{"compound": "BeSi2Tc3Pd3Rh5", "space_group": "Pnnm", "method": "ML-r2SCAN", "lowest plasma frequency ω_p [eV]": 2.21}